Estimates, from a fitted model

Columns: ML-estimated band gap energy [electron volts]; ML-estimated thermal conductivity [W m⁻¹ K⁻¹]; ML-estimated formation enthalpy [eV/atom]
Rb5Mn2Bi4Br14Cl7: 2.56, 0.359, -1.31
MgCa3Ge2O8 [P21/c]: 5.43, 2.97, -2.86
BaCuBiSe3: 1.03, 0.496, -0.98
Tb0.95Er0.05N: 1.48, 7.0, -1.84
Cu0.288Tl0.032Bi2Se3: 0.68, 0.65, -0.32
Zn3V14S22: 0.47, 3.01, -1.08
BaSnCuSe3: 1.46, 0.63, -1.04
BAs0.47P0.53: 1.96, 222, -0.39
AgTbSnS4: 1.57, 1.00, -1.11
KZnCO3H: 5.05, 1.40, -1.54
BiOBr0.3I0.7: 1.80, 0.88, -1.06
Ca2CoCu2(SeO)2: 1.85, 2.15, -1.56
DyMg2InTe2S3: 2.03, 1.40, -1.39
BiPSeI3Br: 1.56, 0.420, -0.33
Ge0.86Sn0.14S: 1.50, 0.94, -0.36
Na2MgSnSe4: 2.30, 0.92, -1.04